Task: estimate the ML-HSE06 result for N₃₀H₄₆ (P1̄).
Answer: predicted band-gap energy 4.74 eV

Task: estimate the ML-HSE06 result for BiMoSbO₇ (P3̄).
Answer: predicted band-gap energy 2.49 eV